Rough figures, taken from calculations and perturbed at random.

The work of separation for P63/mmc MnTe(0001) on P63/mmc Sc2O2S(0001), according to approximate r2SCAN+rVV10, is about 0.24 J/m².
Entry for monolayer PdS2 stacked on monolayer InSe: approximate r2SCAN+rVV10 with HSE06 band edges electron barrier from the lower sheet into the upper = about -0.09 eV.
Within approximate r2SCAN+rVV10, the unrelaxed work of separation for single-layer ZrS3 in contact with Ir(100) (remark: the sheet didn't stay whole) comes to about 3.3 J/m².
The approximate DFT-HSE06 functional places the energy relative to the main interface site (as an interstitial, in the interface) for F_i at the GaP/Si(001) heterointerface (1.69×10¹⁴/cm²) at about 0.00 eV.
The entry for Ta diffusing interstitially in zircon-type hafnium orthosilicate (q = +2, unpaired electrons: 1) records the approximate DFT-r2SCAN migration barrier (along [0 0 1]) as 0.26 eV.
In approximate DFT-HSE06, the partition energy (inside In0.5Al0.5P less inside In0.5Ga0.5P) associated with nitrogen substituted for phosphorus at the interface of In0.5Al0.5P grown on In0.5Ga0.5P(001) (1.55×10¹⁴/cm²) is about -0.67 eV.
